Machine-learning estimates, not calculations

- Fm-3m Al(111) on Pm-3m TiTc(110): ML-predicted r2SCAN+rVV10 separation work 4.26 J m-2
- Fm-3m ScN(100) on Fm-3m KF(100): ML-predicted r2SCAN+rVV10 separation work 0.33 J m-2
- Pnma SrRuO<sub>3</sub>(010) on Cmcm BaPd(010): ML-predicted r2SCAN+rVV10 separation work 2.65 J m-2
- film of Na(110) on K-terminated KMgF<sub>3</sub>(001): ML-predicted r2SCAN+rVV10 (remark: this method failed a lab check: a work of adhesion's change between two substrates) ideal work of separation (W<sub>sep</sub>) 0.2 J m-2
- P4/nmm BaHCl(001) on F-43m GaSb(110): ML-predicted r2SCAN+rVV10 separation work 0.21 J m-2
- P6<sub>3</sub>/mmc Co(0001) on Fm-3m LiBr(100): ML-predicted r2SCAN+rVV10 (remark: this method failed a lab check: work of separation) separation work 0.39 J m-2
- P6<sub>3</sub>/mmc WB<sub>2</sub>(10-12) on Pmn2<sub>1</sub> Cu<sub>2</sub>ZnSiS<sub>4</sub>(010): ML-predicted r2SCAN+rVV10 (remark: this method failed a lab check: work of separation) separation work 1.25 J m-2
- P4/mmm CoPt(100) on I4mm Pb2ZrTiO6(100) [perovskite (110)]: ML-predicted r2SCAN+rVV10 (remark: this method failed a lab check: work of separation) separation work 1.62 J m-2
- P6<sub>3</sub>/mmc Ru(0001) on P-1 CaGe<sub>2</sub>O<sub>5</sub>(010): ML-predicted r2SCAN+rVV10 (remark: this method failed a lab check: work of separation) separation work 1 J m-2
- Cmcm CaAg(010) on Pm-3m SrTiO<sub>3</sub>(100): ML-predicted r2SCAN+rVV10 (remark: this method failed a lab check: work of separation) separation work 2.04 J m-2
- I4/mmm MoSi<sub>2</sub>(001) on R3c ZnSnO<sub>3</sub>(11-20): ML-predicted r2SCAN+rVV10 (remark: this method failed a lab check: work of separation) separation work 2.76 J m-2
- Fm-3m Ni(100) on Fm-3m ZrO<sub>2</sub>(111): ML-predicted r2SCAN+rVV10 (remark: this method failed a lab check: work of separation) separation work 1.67 J m-2